Machine-learning estimates, not calculations

Formula & Functional & Remark & Work of separation W_sep [J m⁻²] \\
\hline
Ga(010) on Nb-ended Nb2AlC(0001) (211 MAX structure) & ML-predicted r2SCAN+rVV10 & this method has passed no lab check, and failed one on pairs that react & 3.92 \\
Ga(010) on a Si-terminated Mo5Si3(110) (W5Si3 structure) substrate & ML-predicted r2SCAN+rVV10 & this method has passed no lab check, and failed one on pairs that react & 1.96 \\
MoN(10-10) deposited on Cu2ZnGeSe4(001) & ML-predicted r2SCAN+rVV10 & this method failed a lab check: work of separation & 1.26 \\
Ni3Sn4(001) deposited on SrMg2As2(0001) & ML-predicted r2SCAN+rVV10 & this method failed a lab check: work of separation & 1.08 \\
I4/mmm Pt2Si(112) on Cmcm ScSi(111) & ML-predicted r2SCAN+rVV10 & - & 2.85 \\
Bi(0001) on a NiSi2(111) (fluorite structure) substrate & ML-predicted r2SCAN+rVV10 & this method has passed no lab check, and failed one on pairs that react & 0.64 \\
P-3m1 Ta2C(01-11) on P63/mmc MoSe2(0001) & ML-predicted r2SCAN+rVV10 & this method failed a lab check: work of separation & 1.12 \\
NdMg2(100) deposited on Mo(110) & ML-predicted r2SCAN+rVV10 & - & 2.85 \\
Fm-3m Pb(100) on I-42m Cu2CdSnS4(001) & ML-predicted r2SCAN+rVV10 & this method failed a lab check: work of separation & 0.52 \\
Ir2P(110) deposited on YGe(010) & ML-predicted r2SCAN+rVV10 & - & 3.37 \\
Mo3Al2C(100) deposited on RbCaF3(100) & ML-predicted r2SCAN+rVV10 & this method failed a lab check: work of separation & 1.12 \\
ScAl3(110) deposited on Hf(10-11) & ML-predicted r2SCAN+rVV10 & - & 3.42 \\
YFeO3(100) deposited on InAs(110) & ML-predicted r2SCAN+rVV10 & - & 0.82 \\
Pa-3 RuSe2(100) on Fm-3m LiI(100) & ML-predicted r2SCAN+rVV10 & - & 0.75 \\
TiAl(101) on a Mo-terminated MoB2(0001) (rhombohedral MoB2 structure) substrate & ML-predicted r2SCAN+rVV10 & this method has passed no lab check, and failed one on pairs that react & 4.27 \\
ScS(100) deposited on CsPbF3(100) & ML-predicted r2SCAN+rVV10 & this method failed a lab check: work of separation & 0.54 \\
Be(0001) deposited on BaZrO3(110) & ML-predicted r2SCAN+rVV10 & this method failed a lab check: work of separation & 1.61 \\
Ir(100) deposited on NiSi2(111) & ML-predicted r2SCAN+rVV10 & - & 4.75 \\
Fm-3m ScAs(100) on Cmcm CaAg(001) & ML-predicted r2SCAN+rVV10 & - & 1.31 \\
Ti2O(10-10) deposited on ErMg(100) & ML-predicted r2SCAN+rVV10 & - & 3.06 \\
SrGd2O4(001) deposited on InP(110) & ML-predicted r2SCAN+rVV10 & - & 0.74 \\
Ni(100) deposited on IrO2(110) & ML-predicted r2SCAN+rVV10 & - & 2.9 \\
YMg(100) deposited on MgCl2(0001) & ML-predicted r2SCAN+rVV10 & this method failed a lab check: work of separation & 0.28 \\
NdSF(001) deposited on ZrSe3(001) & ML-predicted r2SCAN+rVV10 & - & 0.33 \\
P21/m In6S7(101) on R-3m MgAl2Se4(0001) & ML-predicted r2SCAN+rVV10 & - & 0.22 \\
ScGe2(010) deposited on TiPtGe(100) & ML-predicted r2SCAN+rVV10 & this method failed a lab check: work of separation & 2.67 \\
Pt(001) on an AlF3(10−10) (rhombohedral trifluoride structure) substrate & ML-predicted r2SCAN+rVV10 & this method failed a lab check: a work of adhesion's change between two substrates & 0.23 \\
TiGa3(101) deposited on AgScSe2(10-12) & ML-predicted r2SCAN+rVV10 & this method failed a lab check: work of separation & 1.39 \\
TaN(10-10) [P-62m] deposited on BeO(10-10) & ML-predicted r2SCAN+rVV10 & this method failed a lab check: work of separation & 1.5 \\
Fm-3m TbAs(100) on R-3m MoB2(10-11) & ML-predicted r2SCAN+rVV10 & - & 2.38 \\
Ni3Sn4(100) deposited on VIr3(100) & ML-predicted r2SCAN+rVV10 & - & 4.14 \\
Ir3Si(110) deposited on Os(0001) & ML-predicted r2SCAN+rVV10 & - & 5.68 \\